Estimates for ideal, clean interfaces

| formula | theory | remark | result |
|---|---|---|---|
| Pd7Se2(001) (P21/c)/barium peroxide (001) (I4/mmm) | ML-r2SCAN+rVV10 | this method failed a lab check: work of separation | ideal work of separation (W_sep) 0.7 J m⁻² |
| LaCu2(0001) (P6/mmm)/TaNi2(112) (I4/mmm) | ML-r2SCAN+rVV10 | - | ideal work of separation (W_sep) 3.6 J m⁻² |
| Nb3Au(100) (Pm-3n)/MgPd(111) (Pm-3m) | ML-r2SCAN+rVV10 | - | ideal work of separation (W_sep) 3.5 J m⁻² |
| NbGa3(112) (I4/mmm)/bismuth vanadate (010) (C2/c) | ML-r2SCAN+rVV10 | this method failed a lab check: work of separation | ideal work of separation (W_sep) 1.4 J m⁻² |
| Ti2AlN(0001) (P63/mmc)/lanthanum aluminate (10-14) (R-3c) | ML-r2SCAN+rVV10 | this method failed a lab check: work of separation | ideal work of separation (W_sep) 2.2 J m⁻² |
| P-4m2 InGaSb2(100) [zincblende (110)] on P213 FeSi(110) | ML-r2SCAN+rVV10 | - | ideal work of separation (W_sep) 2.1 J m⁻² |
| Im-3m Cs(111) on P63/mcm Zr5Al3C(0001) | ML-r2SCAN+rVV10 | - | ideal work of separation (W_sep) 0.8 J m⁻² |
| lanthanum(0001) (P63/mmc)/tantalum disilicide (10-10) (P6422) | ML-r2SCAN+rVV10 | - | ideal work of separation (W_sep) 3 J m⁻² |
| I4/mmm SrO2(001) on Fm-3m CaS(100) | ML-r2SCAN+rVV10 | - | ideal work of separation (W_sep) 0.4 J m⁻² |
| molybdenum disulfide (0001) (R3m)/lithium phosphide (0001) (P63/mmc) | ML-r2SCAN+rVV10 | - | ideal work of separation (W_sep) 0.4 J m⁻² |
| rock salt-type strontium oxide (110) with a titanium nitride (001) overlayer | ML-r2SCAN+rVV10 | this method failed a lab check: a work of adhesion's change between two substrates | separation work 1.4 J m⁻² |
| Pm-3m LaB6(111) on Fm-3m PbS(110) | ML-r2SCAN+rVV10 | this method failed a lab check: work of separation | ideal work of separation (W_sep) 0.8 J m⁻² |